Compound	Space group	Theory	Remark	Highest phonon wavenumber at q = 0 (without LO–TO splitting) [cm⁻¹]
Ga8Cu3NiO14	P21	ML-r2SCAN+U	without LO-TO splitting	742
CrNi<sub>4</sub>Pt<sub>2</sub>Si<sub>3</sub>	P-6, hexagonal	ML-DFT (r2SCAN)	without LO-TO splitting	403
Ba4Nb2O9	P-6	ML-r2SCANh	without LO-TO splitting	805
As<sub>2</sub>Ca	P2<sub>1</sub>/c, monoclinic	ML-DFT (r2SCAN)	without LO-TO splitting	256
LaTiS6	Pm	ML-r2SCAN+rVV10	without LO-TO splitting	564
AlBaHN<sub>2</sub>	Pnma, orthorhombic	ML-DFT (r2SCAN)	without LO-TO splitting	2771
Fe<sub>3</sub>MnO<sub>24</sub>P<sub>6</sub>Sn<sub>2</sub>	R3, rhombohedral	ML-r2SCAN+U	without LO-TO splitting	1222
Li<sub>2</sub>O<sub>9</sub>Ti<sub>4</sub>	P-3c1, trigonal	ML-hybrid DFT (HSE06)	without LO-TO splitting	836
B<sub>3</sub>Lu<sub>2</sub>Tl	P-3m1, trigonal	ML-DFT (r2SCAN)	without LO-TO splitting	875
LaPd<sub>4</sub>PrSi<sub>4</sub>	R-3m, rhombohedral	ML-DFT (r2SCAN)	without LO-TO splitting	384
In<sub>3</sub>O<sub>3</sub>Sc	P4/mmm, tetragonal	ML-r2SCAN+U	without LO-TO splitting	579
AgCs<sub>2</sub>F<sub>6</sub>Pb	Fm-3m, cubic	ML-DFT (r2SCAN)	without LO-TO splitting	373
Cd<sub>6</sub>MgSe<sub>9</sub>Zn<sub>2</sub>	R3, rhombohedral	ML-DFT (r2SCAN)	without LO-TO splitting	274
Sr(GaCl4)2	P42/m	ML-DFT (r2SCAN)	without LO-TO splitting	390
YMnF5	C2/c	ML-r2SCAN+U	without LO-TO splitting	532
AlCoCu<sub>2</sub>O<sub>7</sub>Sr<sub>2</sub>	Ima2, orthorhombic	ML-r2SCAN+U	without LO-TO splitting	794
RbBr	Fm-3m	ML-r2SCAN+rVV10	without LO-TO splitting	105
Ca<sub>2</sub>CoO<sub>6</sub>Sb	P2<sub>1</sub>/c, monoclinic	ML-PBEsol+U	without LO-TO splitting	719
CuC<sub>10</sub>O<sub>4</sub>H<sub>4</sub>S<sub>4</sub>Cl<sub>2</sub>	P-1, triclinic	ML-r2SCAN+rVV10	without LO-TO splitting	2918
CoLaO<sub>6</sub>Pt	P-31c, trigonal	ML-DFT (r2SCAN)	without LO-TO splitting	688
Cs2AgBiCl6	Fm-3m	ML-r2SCAN+rVV10	without LO-TO splitting	274
KZr2O2N	P-3m1	ML-DFT (r2SCAN)	without LO-TO splitting	585
BaNi<sub>4</sub>O<sub>8</sub>	R-3m, rhombohedral	ML-r2SCAN+U	without LO-TO splitting	646
CInSm<sub>3</sub>	Pm-3m, cubic	ML-DFT (r2SCAN)	without LO-TO splitting	289
LiSc2GaCu2O6	P-3m1	ML-DFT (r2SCAN)	without LO-TO splitting	736
CaZrSeO6	P1	ML-DFT (r2SCAN)	without LO-TO splitting	792
C<sub>4</sub>H<sub>2</sub>N<sub>5</sub>NaO	P2<sub>1</sub>/c, monoclinic	ML-DFT (r2SCAN)	without LO-TO splitting	3412
BiF<sub>4</sub>Na	I4<sub>1</sub>32, cubic	ML-DFT (r2SCAN)	without LO-TO splitting	442
CaCd5Sb4	P-3m1	ML-r2SCAN+rVV10	without LO-TO splitting	181
NbOTiZr<sub>2</sub>	P4/mmm, tetragonal	ML-DFT (r2SCAN)	without LO-TO splitting	454
La<sub>4</sub>O<sub>22</sub>Si<sub>4</sub>V<sub>5</sub>	Pm, monoclinic	ML-PBEsol+U	without LO-TO splitting	1003
AgScSe<sub>3</sub>Sr	P2<sub>1</sub>/m, monoclinic	ML-r2SCAN+rVV10	without LO-TO splitting	249